Estimated by a model fitted to DFT

According to ML-predicted HSE06, the Al_Ti-Fe_i complex in anatase TiO2 has a stabilization energy of the pair in Al_Ti(-1) + Fe_i(+1) → Al_Ti–Fe_i(0) of 0.3 eV.
At the surrogate HSE06 level, O on the N sublattice adjacent to an interstitial K atom in β-Si3N4 (P63/m) shows a stabilization energy of the pair in O_N(-1) + K_i(+1) → O_N–K_i(0) of 1.45 eV.
According to estimated HSE06, a complex of arsenic in place of one oxygen atom and oxygen on the gallium site in beta-Ga2O3 (C2/m) has a binding energy (positive if they attract) (Fermi level at mid-gap) of 3.46 eV.
According to estimated HSE06, the B_C-Ni_i complex in 4H-SiC has a pair binding energy for a Fermi level at mid-gap of 0.77 eV.
According to ML-predicted HSE06, a single Co interstitial directly beside H at an interstitial site in silicon has a neutral complex dissociation energy of 1.71 eV.
According to ML-HSE06, the O vacancy immediately neighbouring F at an interstitial site in monoclinic ZrO2 has an energy gain upon v_O(+1) + F_i(-1) → v_O–F_i(0) of 1.1 eV.
At the ML-predicted HSE06 level, a complex of substitutional As on the Si sublattice and interstitial Si in alpha-quartz SiO2 (P3221) shows a charge-neutral pair binding energy of 3.59 eV.
At the ML-predicted HSE06 level, a nearest-neighbor pair of substitutional N on the C sublattice and Ca in place of one C atom in C (Fd-3m) shows a fixed-charge binding energy for Ca_C(-1) + N_C(+1) → Ca_C–N_C(0) of 4.27 eV.
At the ML-HSE06 level, Si on the O site beside N on the O site in α-SnO shows a defect-pair binding energy for N_O(-1) + Si_O(+4) → N_O–Si_O(+3) of 1.97 eV.
At the ML-estimated HSE06 level, the nearest-neighbour configuration of Ta occupying one Zr site and N substituting for O in HfZrO4 (Pc) (an ordered alloy) shows a binding energy of the complex formed via N_O(-1) + Ta_Zr(-3) → N_O–Ta_Zr(-4) of -0.27 eV.
At the ML-estimated HSE06 level, interstitial Cu next to interstitial N in hexagonal GaN shows a fixed-charge binding energy (q = +3) of -0.67 eV.
At the ML-predicted HSE06 level, the Ge_Al-S_O pair in alpha-Al2O3 shows an energy gain upon Ge_Al(+1) + S_O(0) → Ge_Al–S_O(+1) of 0.55 eV.
According to ML-HSE06, Sb occupying one Ga site adjacent to the Mn-on-Ga substitution in zinc-blende GaAs (F-43m) has a binding energy (positive if they attract) (Fermi level at the valence band's top) of 0.14 eV.
At the estimated HSE06 level, the nearest-neighbour pair of the As_O substitutional defect and C on the Hf sublattice in baddeleyite-type HfO2 shows a binding energy (positive if they attract) (between neutral defects) of 2.69 eV.
According to ML-predicted HSE06, the C_N-Sc_B pair in h-BN (P63/mmc) has a binding energy (positive if they attract) (C_N(+1) + Sc_B(+1) → C_N–Sc_B(+2)) of 1.04 eV.
At the ML-predicted HSE06 level, a complex of Te on the O site and a V_O vacancy in wurtzite ZnO shows a pair binding energy at total charge +2 of 0.58 eV.
At the ML-predicted HSE06 level, a nearest-neighbor pair of a Mn_i interstitial and Mo replacing an Al atom in wurtzite AlN shows a binding energy with the Fermi level at the conduction band's bottom of 1.65 eV.
At the estimated HSE06 level, Li substituting for Sn adjacent to the N_O substitutional defect in cassiterite (SnO2) shows a binding energy (positive if they attract) (Li_Sn(0) + N_O(+2) → Li_Sn–N_O(+2)) of 5.31 eV.
At the ML-estimated HSE06 level, the Se_Ge-O_i pair in germanium shows a binding energy (positive if they attract) (Fermi level at the conduction band's bottom) of 0.25 eV.
At the surrogate HSE06 level, Cl on Te's site next to Zn on Cd's site in sphalerite-type CdTe shows a binding energy (positive if they attract) (Cl_Te(+1) + Zn_Cd(0) → Cl_Te–Zn_Cd(+1)) of 0.06 eV.
At the estimated HSE06 level, a single F atom replacing O as a nearest neighbour of C at a site normally held by Hf in zircon-type HfSiO4 shows a binding energy of the complex formed via C_Hf(-2) + F_O(-1) → C_Hf–F_O(-3) of 2.16 eV.
According to ML-HSE06, Ta occupying one W site directly beside the Ta-on-W substitution in 2H-WS2 (P63/mmc) has a binding energy of the neutral pair of -0.63 eV.
According to ML-predicted HSE06, the Fe_Si-O_i pair in SiGe, ordered as zinc blende (the real alloy is random) has an association energy for Fe_Si(0) + O_i(0) → Fe_Si–O_i(0) of 0.35 eV.